Approximate values from a learned model for possibly hypothetical materials.

compound  symmetry  method  result
AlGa3Sr5Ta  P4/mmm, tetragonal  ML-r2SCAN meta-GGA  states at Fermi level with spin-orbit coupling 0.519 per eV per atom
As2CaCs2Mg  P-4m2, tetragonal  ML-r2SCAN+rVV10 shifted to the HSE06 gap  refractive index at long wavelengths 2.51